These calculated values have been blurred a little, so none is exact

Compound & Space group & Case & Functional & Result \\
\hline
4H-SiC & - & S-on-C substitution & approximate hybrid DFT (HSE06) & (2+/1+) thermodynamic transition level above the valence band edge 2.71 eV \\
HfSiO4 & I41/amd & F on O's site next to La on Hf's site & approximate hybrid DFT (HSE06) & (1+/0) thermodynamic transition level above the valence band edge -0.24 eV \\
InGaZnO₄ & P2/m, no. 10 & Mg-on-Zn substitution neighboring a Li-on-Zn substitution, chemically ordered alloy & approximate hybrid DFT (HSE06) & (1+/0) thermodynamic transition level above the valence band edge 0.42 eV \\
alpha-Al₂O₃ & - & Si-on-Al substitution neighboring a Ge-on-Al substitution & approximate hybrid DFT (HSE06) & (2+/0) thermodynamic transition level above the valence band edge 5.42 eV \\